{"formula": "KNi₂PdRbS₂Se₂", "sg": "Fmmm, No. 69", "xc": "ML-r2SCAN", "spin-orbit-corrected formation energy per atom [eV/atom]": -0.79}
{"formula": "BiSTe", "sg": "C2/m, No. 12", "xc": "ML-r²SCAN+rVV10", "spin-orbit-corrected formation energy per atom [eV/atom]": -0.19}
{"formula": "Hf₆PdZn₅", "sg": "Cmmm, No. 65", "xc": "ML-r2SCAN", "spin-orbit-corrected formation energy per atom [eV/atom]": -0.28}
{"formula": "Co₂Se₅Y₂", "sg": "Immm, No. 71", "xc": "ML-r²SCAN+rVV10", "spin-orbit-corrected formation energy per atom [eV/atom]": -1.26}
{"formula": "Nb₁₂Ni₃SnTa₇W₅", "sg": "Amm2, No. 38", "xc": "ML-r2SCAN", "spin-orbit-corrected formation energy per atom [eV/atom]": -0.08}
{"formula": "C₂GeZnZr₄", "sg": "P6̄m2, No. 187", "xc": "ML-r2SCAN", "spin-orbit-corrected formation energy per atom [eV/atom]": -0.73}
{"formula": "F₆HgRbSc", "sg": "P312, No. 149", "xc": "ML-r2SCAN", "spin-orbit-corrected formation energy per atom [eV/atom]": -3.07}
{"formula": "Gd4SbPTe2", "sg": "P2/m", "xc": "ML-r²SCAN+rVV10", "spin-orbit-corrected formation energy per atom [eV/atom]": -1.64}
{"formula": "Au₄HfTi₅", "sg": "P4/mmm, No. 123", "xc": "ML-r2SCAN", "spin-orbit-corrected formation energy per atom [eV/atom]": -0.38}
{"formula": "Ti2Ni4B2Au2N5", "sg": "P1", "xc": "ML-r2SCAN", "spin-orbit-corrected formation energy per atom [eV/atom]": -0.73}
{"formula": "La₂PtRh₃", "sg": "Fmmm, No. 69", "xc": "ML-r2SCAN", "spin-orbit-corrected formation energy per atom [eV/atom]": -0.77}
{"formula": "ZrScZn16Sn", "sg": "P-1", "xc": "ML-r2SCAN", "spin-orbit-corrected formation energy per atom [eV/atom]": -0.13}